Learned estimates of DFT results for known or invented materials (not calculations):

RbNa2AgO2 in Pnnm / ML-r2SCAN shifted to the HSE06 gap / refractive index along the c axis at 589 nm 1.9
Ag3Tl(TeO3)2 in P-3 / ML-r2SCAN shifted to the HSE06 gap / refractive index along the c axis at 589 nm 2.2
rubidium bromate in R3m, rhombohedral / ML-r2SCAN shifted to the HSE06 gap / refractive index along the c axis at 589 nm 1.7
INaO6Pd in P312, trigonal / ML-r2SCAN shifted to the HSE06 gap / refractive index along the c axis at 589 nm 2.0
CdPb(LaO3)2 in R-3 / ML-r2SCAN shifted to the HSE06 gap / refractive index along the c axis at 589 nm 2.2
F15K3SiSn2 in P4/mcc, tetragonal / ML-r2SCAN shifted to the HSE06 gap / refractive index along the c axis at 589 nm 1.4
FLaO4Sr3 in I4/mcm, tetragonal / ML-r2SCAN shifted to the HSE06 gap / refractive index along the c axis at 589 nm 1.9
CoO6Si2Zn in C2/c, monoclinic / ML-r2SCAN+U shifted to the HSE06 gap / refractive index along the c axis at 589 nm 1.8